Neural-network predictions for real and hypothetical materials.

Hf₂SbN₂ (#70) by ML-r2SCAN → ωp 4.18 eV
Y4Rh3Au (P4/mmm) by ML-r2SCAN → ωp 5.03 eV
Al₅Sc₃O₁₂ (#230), neutral vacant Sc site, Sc-rich limit by ML-r2SCAN → energy of formation 14.89 eV
Sc2Si2O7 (P41212) by ML-HSE06 → predicted energy band gap 6.52 eV
Ga₃Th₄La₃ (#62) by ML-r2SCAN → ωp 1.74 eV
CoF₄ (cobalt tetrafluoride) (#165) by ML-r2SCAN+U → electron band mass 19.2 m_0
Pd₂Lu₃La (#123) by ML-r2SCAN → ωp 4.15 eV
LaH(CN₂) (#11), substitutional Mg on the C site by ML-HSE06 (remark: further charges may be stable) → (0/1−) level relative to the valence band maximum 1.89 eV